Surrogate-model predictions

{"formula": "ZnTe", "sg": "F-43m", "case": "Si on Te's site next to interstitial Cl", "xc": "ML-predicted HSE", "association energy for Si_Te[0] + Cl_i[-] ⇌ (Si_Te-Cl_i)[-] (positive = bound) [eV]": 1.03}
{"formula": "m-hafnium(IV) oxide", "case": "calcium-arsenic pair (CaHf–AsO)", "xc": "surrogate HSE", "association energy for As_O[2+] + Ca_Hf[2-] ⇌ (As_O-Ca_Hf)[0] (positive = bound) [eV]": 1.66}
{"formula": "β-gallium sesquioxide", "case": "copper-magnesium pair (Cu_i–Mg_Ga)", "xc": "ML-estimated HSE", "association energy for Mg_Ga[0] + Cu_i[2+] ⇌ (Mg_Ga-Cu_i)[2+] (positive = bound) [eV]": 0.6}
{"formula": "corundum (aluminum(III) oxide)", "case": "vacancy-iron pair (VAl–FeAl)", "xc": "ML-predicted HSE", "association energy for Fe_Al[0] + V_Al[3-] ⇌ (Fe_Al-V_Al)[3-] (positive = bound) [eV]": 0.39}
{"formula": "4H-carborundum", "case": "copper-oxygen pair (Cu_i–O_C)", "xc": "surrogate HSE", "association energy for neutral defects (positive = bound) [eV]": 1.71}
{"formula": "wurtzite GaN", "sg": "P63mc", "case": "Br on N's site next to Mn on Ga's site", "xc": "ML-estimated HSE", "association energy for neutral defects (positive = bound) [eV]": 2.56}
{"formula": "m-zirconium(IV) oxide", "case": "niobium-sodium pair (NbZr–NaZr)", "xc": "ML-predicted HSE", "association energy for Na_Zr[-] + Nb_Zr[+] ⇌ (Na_Zr-Nb_Zr)[0] (positive = bound) [eV]": 0.38}
{"formula": "InGaZnO4 (indium gallium zinc oxide)", "sg": "P2/m, monoclinic", "case": "chromium-lanthanum pair (Cr_i–La_Zn), ordered alloy", "xc": "ML-predicted HSE", "association energy for La_Zn[+] + Cr_i[0] ⇌ (La_Zn-Cr_i)[+] (positive = bound) [eV]": 0.25}